At the ML model of a dielectric-dependent hybrid + spin-orbit coupling level, LaAl0.25Lu0.75O3/SrZr0.5Sn0.5O3, pseudomorphic on BaTiO3(001) (remark: this method failed a lab check) shows a valence-band edge of the first layer above that of the second layer of 1.2 eV.